# Predictions of a model fitted to DFT for known or invented materials (not first-principles results)

Compound & Space group & Case & Theory & Remark & Result \\
\hline
lithium orthothioborate & No. 62 & H(i), in the growth that favours it most & ML-r2SCAN with HSE06 band edges & further charges may be stable & formation energy (EF = Eg/2) 1.79 eV \\
mercury telluride & No. 154 & Li(Hg) & an ML model of the study of a defect (r2SCAN+rVV10, against HSE06's band edges) & further charges may be stable & formation energy of the defect with the Fermi level at mid-gap, under growth conditions that favour it 0.20 eV \\
ordered MgSiAs0.5P1.5 & No. 5 & Zn(Si), in the growth that favours it most & ML-r2SCAN with HSE06 band edges & further charges may be stable & formation energy (EF = Eg/2) 1.87 eV \\
Li2BeSnSe4 & I-4 & Sn on Li's site, in the growth that favours it most & ML-r2SCAN with HSE06 band edges & further charges may be stable & formation energy (EF = Eg/2) 1.29 eV \\
SrTiZnSnO6 & No. 44 & O(i), in the growth that favours it most & ML-r2SCAN with HSE06 band edges & further charges may be stable & formation energy (EF = Eg/2) 2.40 eV \\
Ba2Sr2SiTe2 & No. 24 & V(Sr), in the growth that favours it most & ML-r2SCAN+rVV10 with HSE06 band edges & further charges may be stable & formation energy (EF = Eg/2) 1.91 eV \\
MgSe2O5 & Pbcn & F on O's site, in the growth that favours it most & ML-r2SCAN with HSE06 band edges & further charges may be stable & formation energy (EF = Eg/2) 1.49 eV \\
barium yttrium silver selenide (BaYAgSe3) & No. 63 & La(Ba), in the growth that favours it most & ML-r2SCAN+rVV10 with HSE06 band edges & further charges may be stable & formation energy (EF = Eg/2) 0.64 eV \\